ML-r2SCAN meta-GGA gives TiGeO4 (No. 119) an elastic constant C44 of 78.6 GPa.

ML-r2SCAN meta-GGA gives In3Ge7 (indium germanide) (No. 229) an elastic constant C44 of 12.2 GPa.

ML-r2SCAN meta-GGA predicts that Ca3LaB24 (calcium lanthanum boride) (No. 65) has an elastic constant C44 of 69.0 GPa.

ML-r²SCAN+rVV10 predicts that NbVS4 (niobium vanadium sulfide) (No. 35) has an elastic constant C44 of 10.3 GPa.

ML-r2SCAN meta-GGA predicts that Pu2Li2S (plutonium lithium sulfide) (No. 164) has an elastic constant C44 of 35.6 GPa.

ML-r2SCAN meta-GGA gives Sc2Pd9As (scandium palladium arsenide) (No. 123) an elastic constant C44 of 76.1 GPa.

ML-r2SCAN meta-GGA predicts that FeRh5Sn4 (P4/mmm) has an elastic constant C44 of 57.3 GPa.

ML-r2SCAN meta-GGA gives SrCuCr2O6F (No. 147) an elastic constant C44 of 24.6 GPa.

ML-r2SCAN meta-GGA gives K3Ta(O2)4 (No. 121) an elastic constant C44 of 17.1 GPa.

ML-r2SCAN meta-GGA predicts that Sr3Mn2In2Cu5 intermetallic (No. 160) has an elastic constant C44 of 24.7 GPa.

ML-r2SCAN meta-GGA gives SrPtTeO6 (No. 149) an elastic constant C44 of 44.1 GPa.

ML-r2SCAN meta-GGA predicts that LuGe (Cmcm) has an elastic constant C44 of 59.8 GPa.

ML-r²SCAN+rVV10 gives Y4TeS5 (No. 12) an elastic constant C44 of 25.8 GPa.

ML-r2SCAN meta-GGA gives Ca10Al3Cl3 (P-62m) an elastic constant C44 of 19.0 GPa.

ML-r2SCAN meta-GGA gives Co3AuN (cobalt gold nitride) (No. 63) an elastic constant C44 of 68.2 GPa.

ML-r2SCAN meta-GGA predicts that K6Rb4Li5Bi5F30 (No. 2) has an elastic constant C44 of 16.6 GPa.

ML-r2SCAN meta-GGA gives SmY2In6 intermetallic (No. 191) an elastic constant C44 of 36.8 GPa.

ML-r²SCAN+rVV10 gives BaZn2Se3 (barium zinc selenide) (No. 9) an elastic constant C44 of 19.0 GPa.

ML-r2SCAN meta-GGA predicts that Ti12Mn4Co11Pt intermetallic (No. 123) has an elastic constant C44 of 91.8 GPa.

ML-r2SCAN meta-GGA gives TaPt9Al2 intermetallic (No. 123) an elastic constant C44 of 119.0 GPa.

ML-r²SCAN+U predicts that SiInO4 (P2/c) has an elastic constant C44 of 61.5 GPa.

ML-r2SCAN meta-GGA gives Y2Ni4CGe3 (No. 115) an elastic constant C44 of 69.3 GPa.

ML-r2SCAN meta-GGA predicts that Yb3ZrZnPd4 intermetallic (No. 123) has an elastic constant C44 of 32.8 GPa.

ML-r2SCAN meta-GGA gives SrNi4GaAs2 (P4/mmm) an elastic constant C44 of 43.5 GPa.